## CrZrSbO6 (P-31c), (0001) surface
ML-r²SCAN+U results
γ_surf: 1.3 J m-2

## film of trigonal Li2ZrF6(10-10) on rhombohedral Bi2Te2S(0001)
ML-r²SCAN+rVV10 results
remark: this method failed a lab check
work of separation per unit area: 0.2 J m-2

## monoclinic Nb2Cr3P4 (102) (P2_1/c)
ML-DFT-r2SCAN results
WF: 4.3 eV

## trigonal ordered Mg0.125Cd0.875O (P3m1), Pr incorporated on the Cd sublattice (Pr_Cd)
ML-DFT-HSE06 results
remark: further charges may be stable; 4f levels left out
charge-state transition level (0/+1) referenced to the VBM: 1.4 eV

## film of hexagonal WC(10-10) on tetragonal YSi2(103)
ML-r²SCAN+rVV10 results
remark: this method failed a lab check
work of separation per unit area: 3.0 J m-2

## monoclinic SnAg2SrI3Br3 (Pm)
ML-r²SCAN+rVV10 results
hole eff. mass: 0.9 m0

## monolayer ZrNCl contacted by Os(0001)
ML-r²SCAN+rVV10 results
unrelaxed W_sep: 0.4 J m-2

## BaPd2SnSb (P21/m)
ML-DFT-r2SCAN results
heat of formation: -0.8 eV atom⁻¹